About these data: all values are estimated by a machine-learned model of the named method and are neither calculated nor measured. Some random noise has been added.

In ML-estimated DFT (r2SCAN), the dopant segregation energy (positive if the dopant prefers the semiconductor interior to every interface site) associated with Hf4CuSi4 (relaxed from COD 7213544) on silicon(110) with interstitial S at the interface (remark: an idealized interface) is -3.4 eV.
The short answer is that the ML-estimated hybrid DFT (HSE06) binding energy (neutral defects, isolated defects minus complex) for the Mn_i–Ru_i pair in silicon-I is about 1.1 eV.
Result for one Hf atom in an interstitial position added to the P2V complex in diamond-cubic Ge (Fd-3m), ML-estimated hybrid DFT (HSE06) level, trap binding energy (last interstitial only, all species neutral, positive if trapped): 3.2 eV.
This section concerns the N_i-Co_i associate in ordered Hf0.5Zr0.5O2 (Pc, ordered alloy structure), whose complex binding energy (neutral defects, positive means attraction) in ML-estimated hybrid DFT (HSE06) is 4.8 eV.
With exchange and correlation described by ML-estimated hybrid DFT (HSE06), the binding energy E_b (neutral defects, positive means attraction) for the Co(Si)–Te(C) pair in 4H-SiC is 3.8 eV.
The ML-estimated hybrid DFT (HSE06) functional places the binding energy (positive if they attract) (between neutral defects) for the zirconium-copper pair (Zr<sub>i</sub>–Cu<sub>i</sub>) in zinc-blende ZnTe at 0.4 eV.
